Estimates, from a fitted model

For each compound: ML-estimated compression modulus [gigapascals]; ML-estimated energy of formation [eV/atom]
CeAsS4 is 40.1 -1.1
Ti2NiO2Cd2S2 is 91 -1.6
Rh0.36Ni0.64 is 213 0.00
Co0.74Ni0.26 is 192 -0.05
Co5B4 (No. 88) is 265 -0.30
SnTeO is 34.9 -0.9
Al0.92Fe0.08 is 87 -0.12
RbMg2H5 is 31.2 -0.29
LiAu2Br7 is 13.7 -0.47
NdGdO3 (No. 12) is 139 -3.8
Ba3La2Dy6O15 is 124 -3.6
ClH4NO6V4 is 85 -1.8
Sm3Zr3Co6B8 is 161 -0.60
NiP2F12 is 20.5 -2.6
Ga0.06Al0.94Se is 32.9 -0.9
LuIn is 62 -0.52
Ho2Ti2S7 is 83 -1.8
Sn2.86S0.25N3.75 is 159 -0.04
MgSb is 42.1 -0.37
Sn0.94Pb0.06Cl2 is 26.8 -1.1
Bi2Mo4O15 is 53 -1.8
MnYbFe2O5 is 139 -2.3
Be3Ca2F30Mo5 is 17.7 -3.1
Al(VB)2 is 193 -0.63